Crystal  Symmetry  Theory  RMS Fermi velocity [×10⁵ m/s]
La₄AuSe₂S  P2/m  ML-r²SCAN+rVV10  3.10